Predictions of a model fitted to DFT for possibly hypothetical materials.

At the ML-r2SCAN shifted to the HSE06 gap level, RbInSi3O8 in P-62m shows a refractive index in the long-wavelength limit of 1.59.